Values estimated by a neural network for real and hypothetical materials:

ML-r2SCAN with HSE06's shift run on amorphous Ni67Zr21Sc12 oxide (remark: a learned potential made the glass; this method failed a lab check) finished: predicted Tauc gap = 4.42 eV
ML-r2SCAN+rVV10 run on monoclinic Hf₄H₈CuN₄O₈ [No. 15] finished: formation energy = -1.85 eV per atom
ML-r2SCAN+rVV10 run on La₂SiO₅(010) (P2₁/c) grown on SrAu₂O₄(110) (I4₁/a) (remark: this method failed a lab check) finished: work of separation = 1.52 J/m²
ML-r2SCAN+rVV10 on a learned potential's paths run on tetragonal BaFe₂GeSe₆ [No. 130], Feᵢ diffusion, ion charge: 2, path: the easiest finished: migration barrier = 0.84 eV